{"formula": "LaPtRh", "sg": "Pnma, no. 62", "case": "(0 0 1) surface plane", "xc": "ML-RPBE", "ΔE_N (RPBE) [eV]": -0.01}
{"formula": "Hf7Si", "sg": "Im-3m, no. 229", "case": "(1 0 0) surface plane", "xc": "an ML model of the study of adsorption in HSE06 (starting from r2SCAN's structures)", "hydrogen adsorption energy calculated with the HSE06 hybrid functional [eV]": -1.03}
{"formula": "Ca3Zn5Ge7", "sg": "P4/mmm, no. 123", "case": "(3 1 2) surface plane", "xc": "ML-RPBE", "ΔE_S (RPBE) [eV]": -1.25}
{"formula": "ScPt", "sg": "P2_12_12_1, no. 19", "case": "(1 0 0) surface plane", "xc": "ML-RPBE", "ΔE_O (RPBE) [eV]": -2.02}
{"formula": "Mo4Mn3WSi16", "sg": "P1", "case": "(001) surface", "xc": "ML-RPBE", "ΔE_O (RPBE) [eV]": -0.52}
{"formula": "Cr2Se3", "sg": "Cmcm, no. 63", "case": "(0 1 0) surface plane", "xc": "ML-RPBE", "ΔE_C (RPBE) [eV]": 3.76}
{"formula": "Ta2NiCuAl2", "sg": "C2/m, no. 12", "case": "(1 1 -1) surface plane", "xc": "ML-RPBE", "ΔE_H (RPBE) [eV]": -0.71}
{"formula": "ScCoPd3", "sg": "Cmcm, no. 63", "case": "(1 3 1) surface plane", "xc": "ML-RPBE", "ΔE_H (RPBE) [eV]": -0.44}
{"formula": "BeSnAs2", "sg": "I-42d, no. 122", "case": "(1 1 0) surface plane", "xc": "an ML model of the study of adsorption in HSE06+D4 (starting from r2SCAN's structures)", "ΔE_ads of O (HSE06-D4) [eV]": 0.00}
{"formula": "FeP5Ga2", "sg": "I4/mmm", "case": "(100) surface", "xc": "ML-RPBE", "ΔE_N (RPBE) [eV]": 0.28}
{"formula": "ordered SnTe0.2Se0.8", "sg": "Cm, no. 8", "case": "(0 1 0) surface plane", "xc": "an ML model of the study of adsorption in HSE06+D4 (starting from r2SCAN+rVV10's structures)", "adsorption energy E_ads of CO calculated using HSE06 with the D4 dispersion correction [eV]": -0.17}
{"formula": "Ni5ZnTe2", "sg": "I4/mmm", "case": "(001) surface", "xc": "ML-RPBE", "OH adsorption energy using the revised PBE functional of Hammer, Hansen and Nørskov [eV]": 1.50}
{"formula": "ZrPtBi", "sg": "Pnma, no. 62", "case": "(1 0 1) surface plane", "xc": "an ML model of the study of adsorption in HSE06 (starting from r2SCAN's structures)", "hydrogen adsorption energy calculated with the HSE06 hybrid functional [eV]": -0.67}
{"formula": "AgMg2InTe4", "sg": "I-42m, no. 121", "case": "(0 0 1) surface plane", "xc": "an ML model of the study of adsorption in HSE06 (starting from r2SCAN+rVV10's structures)", "oxygen adsorption energy calculated with the HSE06 hybrid functional [eV]": 1.31}
{"formula": "MgEu2Ag2", "sg": "P4/mbm, no. 127", "case": "(2 0 1) surface plane", "xc": "ML-RPBE", "ΔE_N (RPBE) [eV]": -0.99}
{"formula": "KTh2O2", "sg": "I4/mmm, no. 139", "case": "(1 0 3) surface plane", "xc": "ML-r2SCAN", "ΔE_ads(NH3) at the r²SCAN level [eV]": -0.92}
{"formula": "Sr5Sn2Sb6", "sg": "Pbam", "case": "(110) surface", "xc": "an ML model of the study of adsorption in HSE06 (starting from r2SCAN's structures)", "CO adsorption energy (HSE06) [eV]": -0.33}
{"formula": "Pt5Se8", "sg": "R3m, no. 160", "case": "(0001) surface plane", "xc": "ML-r2SCAN", "ΔE_O* (r2SCAN) [eV]": 2.08}
{"formula": "Ni2SnTe2", "sg": "P6_3/mmc, no. 194", "case": "(0001) surface plane", "xc": "ML-RPBE", "COOH adsorption energy using the revised PBE functional of Hammer, Hansen and Nørskov [eV]": 0.77}
{"formula": "Ba3SrCa7Po3Pd15", "sg": "P6_3mc, no. 186", "case": "(10-10) surface plane", "xc": "ML-r2SCAN", "ΔE_H* (r2SCAN) [eV]": -0.63}
{"formula": "NbB2", "sg": "P6/mmm, no. 191", "case": "(10-12) surface plane", "xc": "ML-r2SCAN", "ΔE_H* (r2SCAN) [eV]": -0.68}
{"formula": "SrFeZn", "sg": "Pnma, no. 62", "case": "(2 1 0) surface plane", "xc": "ML-r2SCAN", "ΔE_O* (r2SCAN) [eV]": -1.90}
{"formula": "Tl2Ge7Te9S", "sg": "Fddd, no. 70", "case": "(1 0 1) surface plane", "xc": "an ML model of the study of adsorption in HSE06+D4 (starting from r2SCAN's structures)", "adsorption energy E_ads of CO calculated using HSE06 with the D4 dispersion correction [eV]": -0.35}
{"formula": "HfCrC2", "sg": "P6_3/mmc, no. 194", "case": "(20-21) surface plane", "xc": "ML-RPBE", "ΔE_N (RPBE) [eV]": -1.06}